{"compound": "BiIn₃Rh₄", "space_group": "Im3̄m, cubic", "method": "ML-r²SCAN+rVV10", "estimated band gap [eV]": 0.00}
{"compound": "HfPdCa₄", "space_group": "C2/c, monoclinic", "method": "ML-DFT-r2SCAN", "estimated band gap [eV]": 0.00}
{"compound": "Tl8Mo4Br15Cl5O2", "space_group": "Cc", "method": "ML-r²SCAN+rVV10", "estimated band gap [eV]": 1.23}
{"compound": "C₆H₁₃Cl₂NO₂PtS", "space_group": "P1̄, triclinic", "method": "ML-r²SCAN+rVV10", "estimated band gap [eV]": 3.20}